Surrogate-model predictions for materials that may not exist

compound	space group	case	functional	remark	result
NiSnP2	I-42d, No. 122	P-on-Ni antisite, under the most favorable growth conditions for the defect	ML-r2SCAN with HSE06 band edges	further charges may be stable	formation energy in the 0 charge state with the Fermi level at the valence band maximum 1.90 eV
Ra2Zn2Bi2O	P63/mmc, No. 194	T = 300 K	ML-r2SCAN+rVV10	-	phonon thermal diffusivity Dph 1.87 mm²/s
ZrSi2Pd9	Pmna, No. 53	-	ML-r2SCAN meta-GGA	-	E_coh (SOC) 4.98 eV/atom
RbMg(NH)(NH2)	Pnma, No. 62	-	ML-r2SCAN meta-GGA	-	energy spacing of the two uppermost valence bands 0.001 eV
Hf6AlN	R-3	-	ML-r2SCAN meta-GGA	-	Young's modulus E 145 GPa
Cs2Pb2F7	P-1, No. 2	-	ML-r2SCAN shifted to the HSE06 gap	-	static index of refraction (electronic only) 1.77
Ca3La3TiFe2Au3	P1	-	ML-r2SCAN meta-GGA	-	mean imaginary part of the interband dielectric function from 800 to 2500 nm 38.5
Ba3Fe2WO9	C2/m, No. 12	-	ML-r2SCAN+U shifted to the HSE06 gap	-	refractive index at 589 nm 2.31
Cr2ZrTe4	C2/m, No. 12	-	ML-r2SCAN+rVV10	-	Debye-averaged speed of sound 2.47 km/s
AgCoMnF6	P312, No. 149	T = 300 K	ML-r2SCAN+U	-	phonon thermal diffusivity Dph 0.69 mm²/s
Pr2Cr8InSn	P6/mmm, No. 191	-	ML-r2SCAN meta-GGA	4f moments left out	transport spin polarization Pt 12 %
Sn(ScF6)F	P1, No. 1	-	ML-r2SCAN and r2SCAN+rVV10	-	maximum polar LO phonon wavenumber 699 cm-1